compound, space group, theory, remark, result
AlRh3, P63/mmc, ML-r²SCAN, without LO-TO splitting, highest Γ-point phonon frequency 300 cm-1
"zinc oxide (0001)A/TmTl(110) interface, lattice match 2", -, ML-r2SCAN+rVV10, this method failed a lab check, work of interfacial separation 2.99 J m⁻²
VWRe2(100) slab, "Fm-3m, #225", ML-r²SCAN, -, work function Φ 3.97 eV
melt-quenched amorphous As37Te47Se16, -, ML-r2SCAN with HSE06's shift, a learned potential made the glass; this method failed a lab check, predicted band gap energy by the Tauc method 0.81 eV